Rough figures, taken from calculations and perturbed at random

ordered Hf0.5Zr0.5O2 (Pc, No. 7), complex of Hf-site Y and O-site N, chemically ordered alloy / approximate HSE06 (remark: N_O–Y_Hf(+1) is lower with its parts further apart) / transition level below conduction band (+2/+1): 3.32 eV
4H-silicon carbide, Si monovacancy / approximate HSE06 (remark: v_Si can rearrange into a lower defect) / transition level below conduction band (-1/-2): 0.11 eV
zircon-type hafnium silicate, complex of Hf-site Y and Si-site B / approximate HSE06 / transition level below conduction band (0/-1): 5.14 eV
theta-alumina, complex of Al-site Si and Al-site Mg / approximate HSE06 / transition level below conduction band (0/-2): -0.58 eV
cubic diamond (carbon), substitutional O atom / approximate HSE06 / transition level below conduction band (0/-1): 0.79 eV
bixbyite yttrium oxide, yttrium–oxygen divacancy / approximate HSE06 (remark: at or just beyond a band edge in HSE06) / transition level below conduction band (-3/-4): -0.3 eV
cubic indium phosphide (F-43m, No. 216), complex of In-site Zn and P-site C / approximate HSE06 (remark: C_P–Zn_In(+3) has rearranged away from the named sites; C_P–Zn_In(+2) can rearrange into a lower defect; the host may rearrange around C_P–Zn_In(+2); at or just beyond a band edge in HSE06) / transition level below conduction band (+3/+2): 1.61 eV
sinoite (disilicon dinitride oxide), N monovacancy / approximate HSE06 (remark: v_N(0) can rearrange into a lower defect; v_N can rearrange into a lower defect) / transition level below conduction band (+1/0): 3.58 eV
alpha-quartz silica (P3221, No. 154), complex of a Li interstitial and Si-site Al / approximate HSE06 (remark: some electrons of Al_Si–Li_i(-2) may be the host's own) / transition level below conduction band (0/-2): -0.33 eV
w-aluminum nitride, complex of a N interstitial and N-site O / approximate HSE06 (remark: O_N–N_i(-2) has rearranged away from the named sites) / transition level below conduction band (0/-2): 1.8 eV
bixbyite indium oxide, complex of In-site Zn and O-site N / approximate HSE06 / transition level below conduction band (+2/+1): 0.8 eV
cubic Sc2O3 (Ia-3), F on O's site next to Zr on Sc's site / approximate HSE06 / transition level below conduction band (+1/0): 1.27 eV
zircon-type ZrSiO4, Zr-site Y / approximate HSE06 / transition level below conduction band (0/-1): 6.32 eV